| Crystal | Symmetry | Functional | Bulk modulus [GPa] |
|---|---|---|---|
| Zr3RuAl3Si2 | P-62m | ML-DFT-r2SCAN | 145 |